Within ML-r2SCAN+rVV10 with HSE06 band edges, an Al$_{\mathrm{P}}$ center in TlIn$_3$Al$_8$P$_{12}$ in P1 (in the growth that favours it most) (remark: further charges may be stable) is found to have a midgap formation energy of 3.9 eV.

Within ML-hybrid DFT (HSE06), tetragonal CuB3Si2S2 in P-4m2 is found to have an ε(0) of 9.

Mg$_3$Al$_4$C$_4$S in Pna2$_1$ was studied in ML-DFT (r2SCAN), where its CBM effective mass equals 0.4 m_e.

Within ML-r2SCAN+rVV10, the InSiSe$_3$ homobilayer (remark: this method failed a lab check) is found to have a work of separation of 0.25 J/m².

The (101) surface of SnO in Pnma (from the bulk band edges) was studied in ML-hybrid DFT (HSE06), where its ionization potential (IP) equals 5.0 eV.

Within ML-hybrid DFT (HSE06), Li on Ca's site in CaAl4O7 in C2/c (remark: further charges may be stable) is found to have a (−1/0) charge transition level above the VBM of 0.7 eV.

P42/mnm Bi2MgO6(100) on R-3m BaSiF6(10-10) was studied in ML-r2SCAN+rVV10 (remark: this method failed a lab check), where its work of separation equals 0.5 J/m².

amorphous LaAlSiO$_x$ (La:Al:Si = 51:31:18) was studied in ML-DFT (r2SCAN) (remark: a learned potential made the glass), where its energy of formation equals -3.4 eV/atom.